Estimated by a model fitted to DFT

Formula & Space group & Case & Functional & Migration barrier [eV] \\
\hline
scandium(III) oxide & Ia$\bar{3}$ & Mn$_\text{i}$ diffusion, bixbyite, q = +3 & surrogate hybrid DFT (HSE06) & 1.4 \\
zirconium oxide & P4$_2$/nmc & Cd$_\text{i}$ diffusion, tetragonal, q = +2 & estimated DFT (r2SCAN) & 1.78 \\